Pb3Lu on amorphous HfO2 by ML-DFT-r2SCAN (remark: a learned potential made the glass) -> work per unit area to separate the interface without relaxation 1.49 J m-2
Ru3Fe on amorphous HfO2 by ML-DFT-r2SCAN (remark: a learned potential made the glass) -> work per unit area to separate the interface without relaxation 2.03 J m-2
crystalline La3Os/a-ZrO2 stack by ML-DFT-r2SCAN (remark: a learned potential made the glass) -> work per unit area to separate the interface without relaxation 3.84 J m-2
Ir3Ca/a-Al2O3 stack by ML-DFT-r2SCAN (remark: a learned potential made the glass) -> work per unit area to separate the interface without relaxation 1.92 J m-2
Pt3Hf/a-SiO2 stack by ML-DFT-r2SCAN (remark: a learned potential made the glass) -> work per unit area to separate the interface without relaxation 0.71 J m-2
crystalline Tc3Pt/a-HfSiO4 stack, interfacial oxygen 2 nm⁻² by ML-DFT-r2SCAN (remark: a learned potential made the glass) -> work per unit area to separate the interface without relaxation 1.26 J m-2
MoY/a-SiO2 stack by ML-DFT-r2SCAN (remark: a learned potential made the glass) -> work per unit area to separate the interface without relaxation 2.75 J m-2
Ba3Mo on amorphous Al2O3 by ML-DFT-r2SCAN (remark: a learned potential made the glass) -> work per unit area to separate the interface without relaxation 2.42 J m-2
largely disordered Ca3V on amorphous Al2O3 by ML-DFT-r2SCAN (remark: a learned potential made the glass) -> work per unit area to separate the interface without relaxation 3.50 J m-2
Tc3Zr on amorphous Al2O3 by ML-DFT-r2SCAN (remark: a learned potential made the glass) -> work per unit area to separate the interface without relaxation 2.75 J m-2
La3Y/a-SiO2 stack by ML-DFT-r2SCAN (remark: a learned potential made the glass) -> work per unit area to separate the interface without relaxation 3.16 J m-2
PdCo/a-SiO2 stack by ML-DFT-r2SCAN (remark: a learned potential made the glass) -> work per unit area to separate the interface without relaxation 0.46 J m-2